Estimates, from a fitted model

Columns: ML-estimated average atomic volume [Å³]; ML-estimated bulk modulus [GPa]; ML-estimated thermal conductivity [W m⁻¹ K⁻¹]; ML-estimated Debye temperature [K]
Lu2Al2Ag2S3Cl8, 25.2 27 0.67 180
GaSrP2Al4, 20.9 64 5.9 380
Bi2MnO4F, 13.82 79 1.40 270
Mn5H8F4, 9.69 62 4.01 460
ScAl2Ni, 15.88 110 36.5 500
TlSi6H2Cl3O, 21.4 22 1.87 220
Y4HoSn12, 25.6 63 15.7 240
Ag2Mo0.9W0.1O4, 14.35 74 0.84 190
Ti2RbTe2, 28.0 30 1.50 180
Lu2Mo0.6W0.4O6, 12.15 150 2.60 370
LaGaSi, 22.4 80 3.13 420
CdInAlS4, 24.0 41 1.82 260
PrAs2, 23.9 70 1.81 280
V2Fe2SrO8F2, 13.10 80 2.37 420
BaGe0.65Si0.35O3, 16.62 69 2.05 340
Sc2PbO4, 13.37 130 3.15 410
ReS2Cl12, 26.9 11 1.28 150
Ca2Fe4Ni4As3P2, 14.39 120 3.69 350
ClFeHN, 13.91 37 5.8 300
C4H11AuBON2, 9.69 14 1.65 240
Li2TaF6 [P-31m, #162], 10.94 56 2.14 390
FeBiF6, 14.79 16 1.71 250
La3AlC [Pm-3m], 28.0 57 4.73 240
Ca3.75Sr0.25SbAsO, 24.4 55 1.52 330
Mg6O2Os, 14.79 90 16.0 430
PrV3O9, 13.80 70 2.40 340
Rb2HgP4O12, 15.43 38 1.22 290
Rb2HfBr6, 33.9 14 0.60 130
EuCuP0.5As0.5, 20.8 67 2.72 280
RbNb6I11, 34.1 20 0.88 130
Cs2Sb2CdH10C8, 16.39 10 1.48 170
HgH6C7N5 [P2_1, #4], 11.79 10 2.06 200